{"compound": "BiLuCa2O6", "space_group": "R-3, #148", "method": "ML-r²SCANh", "εs": 19}
{"compound": "Na2SiP2", "space_group": "Ibam", "method": "ML-r²SCAN", "formation energy [eV per atom]": -0.5}